{"formula": "amorphous Bi₀.₃₉Se₀.₃₆Si₀.₂₅", "xc": "ML-r2SCAN+rVV10", "remark": "a learned potential made the glass", "average coordination number": 3.4}
{"formula": "amorphous silicon-nitrogen-hydrogen (69 at.% Si, 13 at.% N and 18 at.% H, ρ = 2.498 g/cm³)", "xc": "ML-r2SCAN+rVV10", "remark": "a learned potential made the glass; the potential biases the coordination", "average coordination number": 3.9}
{"formula": "amorphous Si₀.₅₇Te₀.₄₃", "xc": "ML-r2SCAN+rVV10", "remark": "a learned potential made the glass", "average coordination number": 3.1}
{"formula": "amorphous Te₀.₇₆Ti₀.₁₇Se₀.₀₇", "xc": "ML-r2SCAN+rVV10", "remark": "a learned potential made the glass", "average coordination number": 2.9}
{"formula": "amorphous As30Sb40Hf30", "xc": "ML-r2SCAN+rVV10", "remark": "a learned potential made the glass", "average coordination number": 6.5}
{"formula": "amorphous Te₀.₇₁S₀.₁₇Ni₀.₁₂", "xc": "ML-r2SCAN+rVV10", "remark": "a learned potential made the glass", "average coordination number": 2.7}
{"formula": "amorphous Fe₀.₇₃Na₀.₂₇", "xc": "ML-r2SCAN", "remark": "a learned potential made the glass", "average coordination number": 11.4}
{"formula": "amorphous Se₀.₅₉Sb₀.₂₅As₀.₁₆", "xc": "ML-r2SCAN+rVV10", "remark": "a learned potential made the glass", "average coordination number": 2.5}